Estimates from a network trained on simulations for possibly hypothetical materials (not calculations)

[ML-r2SCAN] amorphous SiO2/HfO2 with an oxide layer of 75% Sc and 25% Rb (remark: a learned potential made the glass; this method failed a lab check; the HfO2 is largely crystalline): change in threshold voltage = -0.677 V
[ML-r2SCAN] amorphous SiO2/HfO2 with an oxide layer of Bi, at 10.9×10¹⁴ cations/cm² (remark: a learned potential made the glass; this method failed a lab check; the HfO2 is largely crystalline): change in threshold voltage = -0.719 V
[ML-r2SCAN] amorphous SiO2/HfO2 with an oxide layer of 75% Bi and 25% Ra (remark: a learned potential made the glass; this method failed a lab check; the HfO2 is largely crystalline): change in threshold voltage = -1.018 V
[ML-r2SCAN] amorphous SiO2/HfO2 with an oxide layer of 75% P and 25% Mo (remark: a learned potential made the glass; this method failed a lab check; the HfO2 is largely crystalline): change in threshold voltage = -0.457 V
[ML-r2SCAN] amorphous SiO2/HfO2 with an oxide layer of 75% Bi and 25% Na (remark: a learned potential made the glass; this method failed a lab check; the HfO2 is largely crystalline): change in threshold voltage = -1.026 V
[ML-r2SCAN] a-SiO₂/a-HfO₂ (oxide layer: 75% Mo + 25% B) (remark: a learned potential made the glass; this method failed a lab check; the HfO2 is largely crystalline): change in threshold voltage = -0.229 V
[ML-r2SCAN] a-SiO₂/a-HfO₂ (oxide layer: 75% Ga + 25% Tc) (remark: a learned potential made the glass; this method failed a lab check; the HfO2 is largely crystalline): change in threshold voltage = 0.019 V
[ML-r2SCAN] amorphous SiO₂/HfO₂ with a mixed-oxide dipole layer (50% Sr, 50% Ce, 10.9×10¹⁴ cations/cm²) (remark: a learned potential made the glass; this method failed a lab check; the HfO2 is largely crystalline): change in threshold voltage = -0.727 V